Compound, Symmetry, Functional, T_D [K]
rhombohedral Ag6IrBr12, "R-3, no. 148", ML-r²SCAN, 127